Machine-learning estimates, not calculations

Y3TaO7(100) with a PrPt2(110) overlayer by ML-r²SCAN+rVV10 (remark: this method failed a lab check: work of separation) => work of separation 2.21 J/m²
FePt(101) with a NiMnSb(111) overlayer by ML-r²SCAN+rVV10 => work of separation 3.49 J/m²